Estimates, from a fitted model

Columns: ML-estimated fundamental band gap [eV]; ML-estimated highest phonon frequency [cm-1]; ML-estimated Debye temperature Θ_D [K]
Nd₂MgSe₄ = 2.2, 250, 223
BaLaTiFeS6 = 0.57, 420, 284
Eu₀.₉₆Ba₀.₀₄S = 1.7, 200, 267
Mg₄P₃HO₁₂ = 7.8, 1900, 645
Ca4Hf3O10 (space group I4/mmm) = 5.9, 780, 515
SbOsS₀.₇₈Se₀.₂₂ = 0.9, 410, 362
Ag5FeSe4 = 0.71, 220, 156
LaMg₀.₅Mn₀.₅O₃ = 2.3, 700, 465
BaLu₄O₇ = 5.2, 680, 378
Ca₃Bi₂TeO₉ = 2.9, 700, 370
K₂Gd₂Sb₂S₉ = 2.0, 380, 217
Ga₁.₅₆Sb₀.₄₄Te₀.₃ = 0.59, 210, 218
Cs0.5K0.5GaTe3 = 1.3, 250, 138
Bi₃ClIn₂O₇ = 2.9, 630, 258
SnO₁.₉₄S₀.₀₆ = 3.7, 780, 537
HoCr₄Fe₃N₁₂ = 0.60, 860, 600
Sm₀.₂₄Pr₂.₇₆TaO₇ = 4.1, 800, 406
InGa3Se3S3 = 2.6, 380, 242
Ba2SrNi2S5 = 0.8, 360, 290
AuBiSeO6 = 2.7, 860, 255
Cd₀.₂Ga₀.₈₉Sb₀.₈Te₀.₁₁ = 0.70, 240, 238
CuGa₀.₂In₀.₈Te₂ = 1.1, 200, 200
Ta₆Ni₄Te₆O₃₁ = 3.5, 910, 372
Rb₃DyCl₆ = 6.5, 270, 162
Sn0.962In0.038O2 = 3.9, 780, 540
ZrBr₂.₉₄₅Cl₀.₁₅₅ (space group P6₃/mcm) = 1.0, 290, 147
Gd0.97Eu0.03H3O3 = 5.7, 3500, 389
Nd₃.₂La₀.₈Se₃N₂ = 1.6, 420, 254
Zn₀.₉₄Mg₀.₀₆As₂ (space group P2₁/c) = 1.1, 300, 288
C₂Pb₄Te₆O₂₁ = 3.7, 1100, 223
NdTlSF₂ = 2.6, 350, 232
NaHoSe2 = 3.1, 190, 246